Surrogate-model predictions

Compound, Symmetry, System, Functional, Remark, Result
4H-SiC, -, copper–chlorine complex (Cu_i–Cl_C), surrogate HSE06, shallow levels aren't counted, (0/-) defect level above the top of the valence band 3.07 eV
diamond-cubic Ge, Fd-3m, strontium–indium complex (SrGe–InGe), ML-HSE06, shallow levels aren't counted, (+/0) defect level above the top of the valence band 0.11 eV
β-Ga2O3, C2/m, Sr on Ga's site next to Ti on Ga's site, ML-predicted HSE06, shallow levels aren't counted, (0/-) defect level above the top of the valence band 4.17 eV
HfZrO4, Pc, "phosphorus–gallium complex (PZr–GaHf), an ordered alloy", surrogate HSE06, shallow levels aren't counted, (2+/+) defect level above the top of the valence band 0.49 eV